Surrogate-model predictions

{"formula": "SiO2(101) (I-42d)/trigonal Li2ZrF6(10-10) stack", "xc": "ML-predicted r²SCAN+rVV10", "ideal work of separation (W_sep) [J/m^2]": 1.54}
{"formula": "P63/mmc MoTe2(0001) on Fm-3m Na2S(111)", "xc": "ML-predicted r²SCAN+rVV10", "ideal work of separation (W_sep) [J/m^2]": 0.26}
{"formula": "hexagonal Hf(0001)/orthorhombic RuGa2(010) stack", "xc": "ML-predicted r²SCAN+rVV10", "remark": "this method failed a lab check: work of separation", "ideal work of separation (W_sep) [J/m^2]": 3.86}
{"formula": "Pm-3m BaNbO3(111) on Fm-3m NbC(100)", "xc": "ML-predicted r²SCAN+rVV10", "ideal work of separation (W_sep) [J/m^2]": 2.13}
{"formula": "rhombohedral PdCoO2(0001)/ilmenite-type CaSnO3(01-12) stack", "xc": "ML-predicted r²SCAN+rVV10", "remark": "this method failed a lab check: work of separation", "ideal work of separation (W_sep) [J/m^2]": 2.19}
{"formula": "tetragonal NbAs(101)/tetragonal AgGaS2(110) stack", "xc": "ML-predicted r²SCAN+rVV10", "remark": "this method failed a lab check: work of separation", "ideal work of separation (W_sep) [J/m^2]": 1.73}
{"formula": "Cu3Au-type PaIr3(110)/hexagonal Zr5Al3C(10-10) stack", "xc": "ML-predicted r²SCAN+rVV10", "ideal work of separation (W_sep) [J/m^2]": 5.01}
{"formula": "bcc Li(110)/orthorhombic Sr2PdO3(001) stack", "xc": "ML-predicted r²SCAN+rVV10", "remark": "this method failed a lab check: work of separation", "ideal work of separation (W_sep) [J/m^2]": 1.16}
{"formula": "cubic PbSe(111)/MoSi2-type OsAl2(101) stack", "xc": "ML-predicted r²SCAN+rVV10", "ideal work of separation (W_sep) [J/m^2]": 1.81}
{"formula": "cubic Cu3Au(100)/cubic CdS(100) stack", "xc": "ML-predicted r²SCAN+rVV10", "remark": "this method failed a lab check: work of separation", "ideal work of separation (W_sep) [J/m^2]": 2.06}
{"formula": "molybdenum disilicide-type MoSi2(110) covered by Ir(001)", "xc": "ML-predicted r²SCAN+rVV10", "remark": "this method has passed no lab check, and failed one on pairs that react", "separation work [J/m^2]": 5.3}
{"formula": "fluorite-type ThO2(110) covered by Li(110)", "xc": "ML-predicted r²SCAN+rVV10", "remark": "this method failed a lab check: a work of adhesion's change between two substrates", "separation work [J/m^2]": 1.09}
{"formula": "molybdenum disilicide-type WSi2(110) covered by Pd(111)", "xc": "ML-predicted r²SCAN+rVV10", "remark": "this method has passed no lab check, and failed one on pairs that react", "separation work [J/m^2]": 4.26}
{"formula": "P6/mmm ThNi2(10-10) on I-4 Zr3Te(101)", "xc": "ML-predicted r²SCAN+rVV10", "ideal work of separation (W_sep) [J/m^2]": 3.65}
{"formula": "tetragonal AlInP2(001) [zincblende (100)]/tetragonal CdSnP2(100) stack", "xc": "ML-predicted r²SCAN+rVV10", "ideal work of separation (W_sep) [J/m^2]": 0.81}
{"formula": "Fm-3m TbTe(100) on Pm-3m LaCd(100)", "xc": "ML-predicted r²SCAN+rVV10", "ideal work of separation (W_sep) [J/m^2]": 1.31}
{"formula": "cubic LaMg2(111)/MAX-phase Ti2AlN(0001) stack", "xc": "ML-predicted r²SCAN+rVV10", "ideal work of separation (W_sep) [J/m^2]": 2.78}
{"formula": "Fd-3m ZrW2(110) on P-43m Cu3TaSe4(110)", "xc": "ML-predicted r²SCAN+rVV10", "remark": "this method failed a lab check: work of separation", "ideal work of separation (W_sep) [J/m^2]": 2.74}
{"formula": "tetragonal Mn2Au(110)/orthorhombic Ru5Si3(100) stack", "xc": "ML-predicted r²SCAN+rVV10", "ideal work of separation (W_sep) [J/m^2]": 3.52}
{"formula": "AlB2-type ThNi2(0001)/rhombohedral RbTmO2(10-14) stack", "xc": "ML-predicted r²SCAN+rVV10", "remark": "this method failed a lab check: work of separation", "ideal work of separation (W_sep) [J/m^2]": 1.47}
{"formula": "Fm-3m PbTe(111) on P63/mmc WS2(0001)", "xc": "ML-predicted r²SCAN+rVV10", "ideal work of separation (W_sep) [J/m^2]": 0.28}
{"formula": "rhombohedral NaYS2(0001)/tetragonal PdSe(100) stack", "xc": "ML-predicted r²SCAN+rVV10", "ideal work of separation (W_sep) [J/m^2]": 0.52}
{"formula": "Si-terminated FeSi-type CoSi(111) covered by Rh(111)", "xc": "ML-predicted r²SCAN+rVV10", "remark": "this method has passed no lab check, and failed one on pairs that react", "separation work [J/m^2]": 4.32}
{"formula": "P63mc BeO(11-20) on P-3m1 BaMg2Sb2(10-11)", "xc": "ML-predicted r²SCAN+rVV10", "ideal work of separation (W_sep) [J/m^2]": 0.37}